To the reader: each result here is what a machine-learned model estimates the named functional would give, not a calculation or measurement. Some random noise has been added.

According to ML-HSE06, the neutral-pair binding energy (positive when the pair is more stable than its separate neutral parts) for one F atom in place of a host O atom and substitutional Co on the Sc site in adjacent positions in the bixbyite Sc2O3 lattice equals 1.19 eV.
With exchange and correlation described by ML-HSE06, the pair binding energy for Mn at a site normally held by Ti and Cr at an interstitial site in adjacent positions in the SrTiO3 lattice (remark: all defects neutral) is about 5.1 eV.
For reference, the ML-HSE06 pairing energy (isolated neutral defects minus neutral pair, positive if bound) for a single Au atom replacing Zn immediately neighbouring Se at a site normally held by O in wurtzite ZnO is 0.66 eV.
For a single Ni interstitial in the first coordination shell of the F_i defect in bulk 2H-WSe2, the ML-HSE06 complex binding energy (sum of the two neutral formation energies minus that of the neutral pair) is 1.2 eV.
The short answer is that the ML-HSE06 neutral-pair binding energy for HfZrO4 with the Cu_Hf substitutional defect sitting right next to the Si-on-Zr substitution is 0.7 eV.
Our ML-HSE06 estimate of the neutral-state binding energy for bulk 2H-WS2 with the Ag_i defect sitting right next to a single Al interstitial is about 0.67 eV.
Within the ML-HSE06 approximation, the defect-pair binding energy for substitutional Ti on the Hf site and an extra Mn atom between lattice sites on neighbouring sites in monoclinic HfO2 (remark: all defects neutral) takes the value 1.8 eV.
If you need the defect-defect binding energy for monoclinic ZrO2 containing the Si_O substitutional defect and one S atom in an interstitial position as nearest neighbours (remark: all defects neutral), ML-HSE06 gives about 3.2 eV.
ML-HSE06 puts the neutral-pair binding energy (positive when the pair is more stable than its separate neutral parts) for one Ag atom in an interstitial position in the first coordination shell of interstitial F in diamond at about 4.5 eV.
For the defect binding energy (pair and separate parts all uncharged, positive means bound) for H substituting for O paired with substitutional Cu on the Hf site at nearest-neighbour distance in monoclinic HfO2, the ML-HSE06 value is about 1.9 eV.
The neutral-pair binding energy (positive when the pair is more stable than its separate neutral parts) that ML-HSE06 assigns to a defect pair in wurtzite ZnO with a vacant O site next to a single P atom replacing O is about 1.21 eV.
For reference, the ML-HSE06 binding energy (energy released when two neutral defects form a neutral pair) for the nearest-neighbour configuration of Ni on the Te sublattice and a single Sb atom replacing Mo in monolayer MoTe2 is 1.93 eV.
For the 1NN complex of an extra Cl atom between lattice sites with a single As atom replacing O in rutile TiO2, the pair dissociation energy (energy needed to split the neutral pair into isolated neutral defects) at the ML-HSE06 level of theory is 2.6 eV.
